To the reader: each result here is what a machine-learned model estimates the named functional would give, not a calculation or measurement. Some random noise has been added.

For a system consisting of the vanadium-on-Ge substitution immediately neighbouring the Ge monovacancy in SiGe (remark: all defects neutral), the surrogate HSE06 pair binding energy is 2.6 eV.
With surrogate HSE06, the defect binding energy (pair and separate parts all uncharged, positive means bound) for the first-neighbour pair formed by H on a host lattice site and a single Se atom replacing Si in silicon is 3.3 eV.
For the nearest-neighbour pair of Te at a site normally held by Ge and one H atom in an interstitial position in Ge, the binding energy (drop in energy from two distant neutral defects to one neutral pair) at the surrogate HSE06 level of theory is about 1.2 eV.
For the attachment energy (one extra neutral interstitial joining a neutral cluster, positive if bound) for silicon containing the Mo interstitial attached to a monovacancy with three Mg substituted in its first shell, the surrogate HSE06 value is 2.3 eV.
When the defect in Si (Fd-3m) made by adding one Ta atom in an interstitial position to a vacancy with one P on neighbouring lattice sites is treated with surrogate HSE06, the incremental binding energy (separate cluster and interstitial minus the combined complex, all neutral) is about 3.20 eV.
Based on surrogate HSE06, the interstitial trapping energy for the complex formed when the Nb interstitial joins the vacancy-centred Al4V cluster in Ge (Fd-3m) (remark: all defects neutral) is estimated at 2.5 eV.
Note on the first-neighbour pair formed by F at a site normally held by Si and Ta at a site normally held by Si in SiGe, ordered as zinc blende (the real alloy is random): neutral-pair binding energy with surrogate HSE06 is about 1.95 eV.
If you need the pairing energy (isolated neutral defects minus neutral pair, positive if bound) for one Mo atom in an interstitial position and Sr on the Ge sublattice side by side in germanium, surrogate HSE06 gives about 1.8 eV.
For the interstitial-to-cluster binding energy for one Na atom in an interstitial position bound to a vacant site bordered by three Se in substitutional positions in Si (Fd-3m) (remark: all defects neutral), the surrogate HSE06 value is 2.05 eV.
